Machine-learning estimates, not calculations

[surrogate HSE06] rutile TiO2 [P42/mnm], Sn-on-Ti substitution paired with N on the O sublattice at nearest-neighbour distance: binding energy (positive if they attract) (N_O(+4) + Sn_Ti(0) → N_O–Sn_Ti(+4)) = 0.01 eV
[ML-estimated HSE06] wurtzite GaN, nearest-neighbor pair of Fe on the Ga site and Cl at a N site: complex binding energy for total charge +1 = 1.66 eV
[ML-HSE06] monoclinic HfO2, Fe on Hf's site next to interstitial C: binding energy (positive if they attract) (Fe_Hf(0) + C_i(+4) → Fe_Hf–C_i(+4)) = 0.77 eV
[ML-HSE06] β-Ga2O3, Ge on the Ga site paired with K at a Ga site (remark: shallow levels aren't counted): +1/0 level relative to the VBM = 1.1 eV
[ML-HSE06] wurtzite AlN [P63mc], Y_Al substitutional defect and Cl at a site normally held by N on neighbouring sites: energy released by the reaction Cl_N(0) + Y_Al(0) → Cl_N–Y_Al(0) = 0.4 eV
[ML-predicted HSE06] monoclinic ZrO2 [P21/c], nearest-neighbour pair of the W_Zr substitutional defect and Mo at a site normally held by Zr: defect-pair binding energy for Mo_Zr(-1) + W_Zr(0) → Mo_Zr–W_Zr(-1) = 0.13 eV
[ML-HSE06] ZrSiO4 [I41/amd], Re replacing a Zr atom beside Al at a Zr site: defect-pair binding energy for Al_Zr(-1) + Re_Zr(+2) → Al_Zr–Re_Zr(+1) = 0.68 eV
[ML-HSE06] α-Al2O3, Si_Al substitutional defect paired with one Li atom in an interstitial position at nearest-neighbour distance (remark: shallow levels aren't counted): E(+2/0) − E_VBM = 6.12 eV
[ML-HSE06] bulk hexagonal BN, Se substituting for N next to Si in place of one N atom (remark: shallow levels aren't counted): 0/-1 level, VBM-referenced = 5.46 eV
[estimated HSE06] diamond cubic Si, F substituting for Si as a nearest neighbour of interstitial Ni: fixed-charge binding energy (q = +2) = 0.55 eV
[ML-estimated r2SCAN] InP (indium phosphide), vanadium diffusing interstitially, charge state +1: migration barrier = 0.99 eV
[ML-predicted HSE06] 4H-SiC [P63mc], Ga substituting for Si paired with O substituting for Si at nearest-neighbour distance (remark: shallow levels aren't counted): (+1/0) level measured from the valence band maximum = 1.14 eV
[ML-estimated r2SCAN] SrTiO3, interstitially diffusing Zn [0], tetragonal: long-range migration barrier = 1.16 eV
[surrogate HSE06] zinc-blende GaAs [F-43m], interstitial C atom as a nearest neighbour of interstitial Ga: binding energy (attraction positive) for C_i(0) + Ga_i(+1) → C_i–Ga_i(+1) = 1.34 eV
[surrogate HSE06] BAs, Au in interstitial configuration with charge -1, zinc-blende: rate-limiting migration barrier = 1.27 eV
[ML-estimated HSE06] HfZrO4 [Pc], Sb_Hf-Ta_Hf complex, an ordered alloy: energy lowering upon pairing, Sb_Hf(+1) + Ta_Hf(+1) → Sb_Hf–Ta_Hf(+2) = 0 eV